crystal, space group, case, functional, remark, result
Te₀.₈₁Hf₀.₁₉O₂ glass, -, -, ML-r2SCAN+rVV10, a learned potential made the glass, density 6.0 g cm⁻³
two-layer NbNi₂Te₃, -, -, ML-r2SCAN+rVV10, this method failed a lab check, interlayer separation energy 0.36 J/m2
Si₀.₇₄Sr₀.₂₆O₁.₇₄ glass, -, -, ML-DFT-r2SCAN, a learned potential made the glass, E_form -3.0 eV atom⁻¹
N₁₀Si₇Sr, "Pc, monoclinic", "Ba_Sr, growth conditions giving the lowest defect formation energy", ML-r2SCAN with HSE06 band edges, further charges may be stable, formation energy with the Fermi level at midgap 0.1 eV
SrMoO₄(001) grown on orthorhombic CsPbBr₃(010), -, -, ML-r2SCAN+rVV10, this method failed a lab check, work of interfacial separation 0.5 J/m2
Ac2Yb6Si11, Imm2, -, ML-DFT-r2SCAN, -, predicted energy band gap 0.0 eV
Ta3AlB2, P63/mmc, -, ML-DFT-r2SCAN, -, ρ(300 K) 23 micro-ohm cm
Fm-3m Al(110) on C2/c Nb2O5(100), -, -, ML-r2SCAN+rVV10 with HSE06 band edges, this method failed a lab check, barrier height Φ_Bn 0.2 eV
Li2Ta2SeSO12, C2/c, -, ML-DFT-r2SCAN, -, rigidity modulus 57 GPa
AgCo₃(101̄0), "P6₃/mmc, hexagonal", -, ML-DFT-r2SCAN, -, work function φ 4.5 eV
Al₃Re₃V₂Zr₄(011̄5), "R3̄m, rhombohedral", -, ML-DFT-r2SCAN, -, E_surf 2.4 J/m2
SrCN₂(011̄2) on top of InGaP₂(100) [zincblende (110)], -, -, ML-r2SCAN+rVV10 with HSE06 band edges, -, valence band offset (SrCN₂ relative to InGaP₂) -1.9 eV
Ge₀.₁₅Se₀.₂₁S₀.₆₄ glass, -, -, ML-r2SCAN+rVV10, a learned potential made the glass, E_form -0.1 eV atom⁻¹
BaCeRb₂S₄, "Imma, orthorhombic", -, ML-DFT-HSE06, -, predicted energy band gap 2.1 eV
AsBa₄NTe, "Cmcm, orthorhombic", -, ML-DFT-HSE06, -, high-frequency dielectric constant 6.9
CdCN₂(011̄2) on top of MgS(100), -, -, ML-r2SCAN+rVV10 with HSE06 band edges, -, valence band offset (CdCN₂ relative to MgS) -0.3 eV